Estimated by a model fitted to DFT

C2/m TaSb2(001) on P63/mmc Nb4AlC3(0001) | surrogate r²SCAN+rVV10 | work of separation per unit area 3.78 J m-2
ZrSi₂(001) on a TiRu(111) substrate | surrogate r²SCAN+rVV10 | work of separation per unit area 4.09 J m-2
P63/mmc CuS(0001) on P213 CoSi(100) | surrogate r²SCAN+rVV10 | work of separation per unit area 2.03 J m-2
MoGe₂(001) on a CdTe(110) substrate | surrogate r²SCAN+rVV10 (remark: this method failed a lab check: work of separation) | work of separation per unit area 1.53 J m-2